Crystal	Space group	Theory	E_form [eV/atom]
Al3Y6LiSe14	No. 15	ML-r²SCAN	-1.8
Ti3VNi6Sb2Pd2Se18	No. 99	ML-r2SCAN+rVV10	-0.6
Pt4CoFe	No. 123	ML-r²SCAN	-0.2
In2BaSiSe6	No. 1	ML-r2SCANh	-1.1
CdIrLiH6	No. 216	ML-r²SCAN	-0.3
Au3Rh11Co6	No. 161	ML-r²SCAN	0.1
Ga3Nb3LuYO4	No. 164	ML-r²SCAN	-2.0
ZnTa2Zr	No. 129	ML-r²SCAN	-0.1
Sr3Al9Zn2B	R3	ML-r²SCAN	-0.2
C4H8O8V	No. 115	ML-r2SCAN+U	-1.1
Sc4MoMn	Ama2	ML-r²SCAN	0.0
BeZr2	No. 166	ML-r²SCAN	0.0
BeB10C4	No. 5	ML-r2SCANh	-0.1
Sn7Lu2Ba3	No. 166	ML-r²SCAN	-0.6
Sc12Co5Al	Immm	ML-r²SCAN	-0.2
Mg14ZnNi7Ge14Pd7Au6	No. 187	ML-r²SCAN	-0.4